- MgBe3Te4 [C2]: ML-r2SCAN+rVV10 m_h* along c 0.67 m₀
- CsKPdSe2 [P1, #1]: ML-r2SCAN+rVV10 m_h* along c 4.6 m₀
- SrTeF6 [C2/m, #12]: ML-r2SCAN meta-GGA m_h* along c 1.86 m₀
- NaGdSeS [R3m, #160]: ML-r2SCAN+rVV10 m_h* along c 2.90 m₀
- Ag2Th2S5 [Cmce]: ML-r2SCAN+rVV10 m_h* along c 0.59 m₀
- Sr2Ag2Ge2SBr8 [P-1, #2]: ML-r2SCAN+rVV10 m_h* along c 1.10 m₀
- SrSi(CO3)2 [R-3, #148]: ML-r2SCAN+U m_h* along c 10.4 m₀
- H2ScCoO4 [I-42m]: ML-r2SCAN+U m_h* along c 4.4 m₀
- Ba4La2Cu2O9 [P-4n2]: ML-r2SCAN meta-GGA m_h* along c 1.38 m₀
- Na2NpZnHgTe5 [R3m]: ML-r2SCAN+rVV10 m_h* along c 2.80 m₀
- BaMgS2 [Pmmn, #59]: ML-r2SCAN+rVV10 m_h* along c 1.46 m₀
- Y8O10(O2)F2 [C2/m, #12]: ML-r2SCAN meta-GGA m_h* along c 3.7 m₀
- Ca3(BH4)3(BO3) [Cmc21, #36]: ML-r2SCAN meta-GGA m_h* along c 2.72 m₀
- PtSi2O5 [Cmcm, #63]: ML-r2SCAN+U m_h* along c 1.57 m₀
- MgSO4·4H2O [P1, #1]: ML-r2SCAN+rVV10 m_h* along c 8.4 m₀
- Li10Cr3S2O20 [Pbcm, #57]: ML-r2SCAN meta-GGA m_h* along c 17.1 m₀
- K5AuPoCl2 [P42/m, #84]: ML-r2SCAN+rVV10 m_h* along c 2.13 m₀
- Cs6WSi4 [P63mc, #186]: ML-r2SCAN+rVV10 m_h* along c 2.73 m₀
- MgInTiSe4 [P-1, #2]: ML-r2SCAN meta-GGA m_h* along c 3.2 m₀
- Ca2TaN3 [Cmce]: ML-r2SCAN meta-GGA m_h* along c 1.17 m₀
- NaSnCl6 [P-31m, #162]: ML-r2SCAN+rVV10 m_h* along c 4.6 m₀
- BiCdO3 [R3, #146]: ML-r2SCAN meta-GGA m_h* along c 3.6 m₀
- ZnLaInTe3 [P61, #169]: ML-r2SCAN+rVV10 m_h* along c 0.57 m₀
- HgCuPdS3 [P212121, #19]: ML-r2SCAN meta-GGA m_h* along c 1.86 m₀